Machine-learning estimates, not calculations

Pnma SrCaGe(001) on Pbcm TlF(100) / surrogate r²SCAN+rVV10 / work of separation: 0.5 J m-2
tetragonal WSi2(101) on top of bct In(001) / surrogate r²SCAN+rVV10 / work of separation: 1.73 J m-2
cubic Fe(110) on top of pyrite-type PdAs2(110) / surrogate r²SCAN+rVV10 / work of separation: 2.82 J m-2
hexagonal MoN(11-20) on top of tetragonal TiSb2(110) / surrogate r²SCAN+rVV10 / work of separation: 2.79 J m-2
Pm-3m AuZn(111) on Immm Sr2PdO3(101) / surrogate r²SCAN+rVV10 (remark: this method failed a lab check: work of separation) / work of separation: 1.29 J m-2
hexagonal Zr5Ge3(0001) on top of tetragonal Ag2BaGeS4(100) / surrogate r²SCAN+rVV10 (remark: this method failed a lab check: work of separation) / work of separation: 1.98 J m-2
trigonal Si3N4(10-10) on top of cubic BP(110) / surrogate r²SCAN+rVV10 / work of separation: 3.44 J m-2
mullite-type Bi2Al4O9(010) on top of cubic BaO(100) / surrogate r²SCAN+rVV10 / work of separation: 0.59 J m-2